Estimates for ideal, clean interfaces

Compound	Method	Remark	Work of separation W_sep [J/m^2]
bcc Nb(110)/tetragonal Pt3Ge(112)	ML-estimated r2SCAN+rVV10	-	4.8
cubic GaN(100)/tetragonal AcOBr(001)	ML-estimated r2SCAN+rVV10	-	1.6
cubic YH2(111)/orthorhombic CuTe(001)	ML-estimated r2SCAN+rVV10	-	1.1
hexagonal TaSi2(0001)/cubic GaAs(100)	ML-estimated r2SCAN+rVV10	this method failed a lab check: work of separation	2
cubic V3Ge(100)/AlB2-type YSi2(11-20)	ML-estimated r2SCAN+rVV10	-	3
P63/mmc Ta2AlC(0001) on P42/mnm CrO2(101)	ML-estimated r2SCAN+rVV10	-	4.3
tetragonal MgF2(100)/scheelite-type HfGeO4(001)	ML-estimated r2SCAN+rVV10	-	0.9
delafossite PtCoO2(01-12)/rhombohedral Ni3Se2(10-11)	ML-estimated r2SCAN+rVV10	-	1.5
orthorhombic Cu3Ge(001)/B2 PrMg(110)	ML-estimated r2SCAN+rVV10	-	2.3
β-ZrMo2O8(20-1)/wurtz-stannite Cu2CdSiSe4(010)	ML-estimated r2SCAN+rVV10	-	0.5
orthorhombic YSi(001)/hexagonal InGaO3(11-20)	ML-estimated r2SCAN+rVV10	this method failed a lab check: work of separation	2.4
tetragonal FePd(101)/hexagonal NbSi2(10-10)	ML-estimated r2SCAN+rVV10	-	3.7
hexagonal LiPd(0001)/tetragonal BaCu2O2(100)	ML-estimated r2SCAN+rVV10	this method failed a lab check: work of separation	1.2
cubic ZrIr3(100)/cubic RbF(100)	ML-estimated r2SCAN+rVV10	this method failed a lab check: work of separation	1.1
I4/mmm WSi2(001) on Fmmm Cs2P3(001)	ML-estimated r2SCAN+rVV10	this method failed a lab check: work of separation	0.4
AuCu3-type TmIn3(110)/pyrite-type RuTe2(110)	ML-estimated r2SCAN+rVV10	this method failed a lab check: work of separation	2
monoclinic NbTe2(20-1)/rhombohedral BiI3(0001)	ML-estimated r2SCAN+rVV10	this method failed a lab check: work of separation	0.2
hexagonal Hf5Al3N(10-10)/L21 Co2FeSi(110)	ML-estimated r2SCAN+rVV10	-	4
rock-salt KF(100)/orthorhombic Rh2O3(100)	ML-estimated r2SCAN+rVV10	-	1.4
orthorhombic Cr3C2(101)/cubic LaP(100)	ML-estimated r2SCAN+rVV10	this method failed a lab check: work of separation	2.6
I4/mcm V5Si3(101) on P63/mmc Zr3Al3C5(0001)	ML-estimated r2SCAN+rVV10	-	3.2
I-42d ZnGeP2(100) on F-43m GaP(100)	ML-estimated r2SCAN+rVV10	-	2.5
L10 MnPt(101)/hexagonal WN(10-10)	ML-estimated r2SCAN+rVV10	-	2.3
cubic Rb2PtCl6(111)/tetragonal LaOF(101)	ML-estimated r2SCAN+rVV10	-	0.5
α-Pt2Si(112)/hexagonal NdGa2(10-11)	ML-estimated r2SCAN+rVV10	-	2.9
cubic ScAs(100)/TaN(10-10) (P-6m2)	ML-estimated r2SCAN+rVV10	-	1
NaCl-type HoS(100)/cubic HoTl(111)	ML-estimated r2SCAN+rVV10	-	1.3
hexagonal Zr(10-10)/B2 HoRh(110)	ML-estimated r2SCAN+rVV10	-	3.1
LiCl(110) (rock salt structure)–Al3Sc(111) interface	ML-estimated r2SCAN+rVV10	this method failed a lab check: a work of adhesion's change between two substrates	0.5
NaCl-type ThGe(100)/cubic TiNiSn(100)	ML-estimated r2SCAN+rVV10	this method failed a lab check: work of separation	2.8
Pm-3m HoRh(110) on I41/amd ThCl4(101)	ML-estimated r2SCAN+rVV10	this method failed a lab check: work of separation	0.9
cubic YbHg(110)/A15 Nb3Te(100)	ML-estimated r2SCAN+rVV10	-	2.5